# A fitted model's guesses

NaBC (P6₃/mmc) was studied in ML-r2SCAN+rVV10, where its bulk modulus equals 149 GPa.
Within ML-r2SCAN+rVV10, Ba₅RuSn₂ (Pbam) is found to have a bulk modulus of 25 GPa.